Output of a DFT surrogate for known or invented materials (not first-principles results)

We ran ML-r²SCANh on HfZrTiZn$_{3}$N$_{6}$ (Cmc2$_{1}$, orthorhombic) (remark: without LO-TO splitting) and found that its highest-frequency Γ mode without LO–TO splitting is 776 cm-1. We ran ML-r2SCAN on In$_{2}$Si$_{4}$CO$_{13}$ (P2$_{1}$/m, monoclinic) (remark: without LO-TO splitting) and found that its highest-frequency Γ mode without LO–TO splitting is 1481 cm-1. When CaAgNiReO$_{6}$ (P2$_{1}$, monoclinic) is calculated with ML-r²SCAN+U (remark: without LO-TO splitting), the highest-frequency Γ mode without LO–TO splitting is 851 cm-1. We ran ML-r²SCAN+U on TlCr$_{3}$O$_{8}$ (C2/m, monoclinic) (remark: without LO-TO splitting) and found that its highest-frequency Γ mode without LO–TO splitting is 1017 cm-1.